Approximate values from a learned model.

Ba5In4Te4Se7 (P212121, No. 19), calculated at 300 K; ML-r²SCAN+rVV10; κL (isotopically pure): 0.57 W/m-K
Ba3Bi2S7 (C2/m, No. 12); ML-r²SCAN; isotopically pure average lattice thermal conductivity at 300 K (r2SCAN, BTE): 0.86 W/m-K
Ba3Ge2B6O16 (P-1, No. 2), calculated at 300 K; ML-r²SCAN; κL (isotopically pure): 2.43 W/m-K
NaCuUSe3 (Cmcm, No. 63); ML-r²SCAN+rVV10; isotopically pure average lattice thermal conductivity at 300 K (r2SCAN, BTE): 1.69 W/m-K
La3MnTc2Bi3O18 (P-31c, No. 163), calculated at 300 K; ML-r²SCAN+U; κL (isotopically pure): 1.82 W/m-K
Ge3As4 (Pnma), temperature: 300; ML-r²SCAN; isotopically pure average lattice thermal conductivity at 300 K (r2SCAN, BTE): 10.7 W/m-K
Cu3BaBiZrTe3 (P21/c), temperature: 300; ML-r²SCAN; isotopically pure average lattice thermal conductivity at 300 K (r2SCAN, BTE): 0.75 W/m-K
Te2SO4F6 (P212121, No. 19), calculated at 300 K; ML-r²SCAN; κL (isotopically pure): 0.69 W/m-K